Surrogate-model predictions

We ran ML-predicted r²SCAN+rVV10 on the ZrIr3(110) (Pm-3m)/RuSi(110) (P213) interface (remark: this method failed a lab check: work of separation) and found that its ideal work of separation (W_sep) is 5.1 J/m^2. We ran ML-predicted r²SCAN+rVV10 on the SiGe(110) (F-43m)/BaF2(111) (Fm-3m) interface and found that its ideal work of separation (W_sep) is 0.7 J/m^2. We ran ML-predicted r²SCAN+rVV10 on F-43m GaSb(111)A on P63/mmc BN(0001) and found that its ideal work of separation (W_sep) is 0.3 J/m^2. We ran ML-predicted r²SCAN+rVV10 on the MgF2(110) (P42/mnm)/InBr(110) (Cmcm) interface and found that its ideal work of separation (W_sep) is 0.6 J/m^2.